ML estimates for known or invented materials (not calculations)

With ML-r2SCAN meta-GGA, we obtain for the (011) face of ScSb3O9 (space group P21/m) a surface energy of 1.3 J/m^2.
With ML-r2SCAN meta-GGA, we obtain for Pb2IBrF2 (space group P4mm) an electron effective mass of 0.4 m₀.
Calculations on the (101) face of Na2ZnSiS4 (space group I-4) with ML-r2SCAN meta-GGA yield a surface energy of 0.4 J/m^2.
Calculations on Li2In6AgBiS12 (space group P-1) with ML-r2SCAN meta-GGA yield a shear modulus of elasticity of 28 GPa.
With an ML model of a dielectric-dependent hybrid + spin-orbit coupling, we obtain for the β-(Al0.375Ga0.625)2O3/β-(Al0.75Ga0.25)2O3 heterojunction, (−201) orientation, at the in-plane lattice constant of β-Al0.5Ga1.5O3 (remark: this method failed a lab check) a barrier height for electrons going from β-Al0.75Ga1.25O3 to β-Al1.5Ga0.5O3 of 0.6 eV.
With ML-r2SCAN+rVV10, we obtain for rhombohedral TlSbTe2(0001) on a cubic SrS(100) substrate (remark: this method failed a lab check) a separation work of 0.3 J/m^2.
With ML-r2SCAN+rVV10, we obtain for the (10-11) surface of Zr2Be2I (space group P63/mmc) a surface energy of 1.5 J/m^2.
Calculations on GaAsSe3 (space group Pnma) with ML-r2SCAN+rVV10 yield a predicted E_g of 1.0 eV.
With ML-r2SCAN meta-GGA, we obtain for ScMn3Si (space group Fm-3m) a K_0 of 81 GPa.
With ML-r2SCAN+rVV10, we obtain for amorphous Ta-Ti-Ge-O (cation ratio Ta:Ti:Ge = 73:15:12) (remark: a learned potential made the glass) a formation energy of -2.9 eV per atom.
Calculations on Gd/Rh site exchange in GdRh7O12 (space group I212121) (charge: 0) with ML-r2SCAN meta-GGA yield a swap energy ΔE_swap for two nearby atoms of 2.2 eV.
Calculations on ThV2O7·2H2O (space group P-1) with ML-r2SCAN meta-GGA yield an electron effective mass of 9 m₀.
With ML-r2SCAN with HSE06 band edges, we obtain for Ni substituting for Mg in BaMgO2 (space group Cmcm) (under the most favorable growth conditions for the defect) (remark: further charges may be stable) a midgap formation energy of 0.4 eV.
Calculations on Sr4O2SCl2 (space group C2/m) with ML-r2SCAN+rVV10 yield an electron effective mass of 0.5 m₀.
Calculations on Ce(001) bonded to K-terminated KMgF3(001) with ML-r2SCAN+rVV10 (remark: this method failed a lab check) yield an ideal work of separation (W_sep) of 0.4 J/m^2.
With ML-r2SCAN meta-GGA, we obtain for Ba8Y4CuW3O24 (space group I4/mmm) a shear modulus of elasticity of 72 GPa.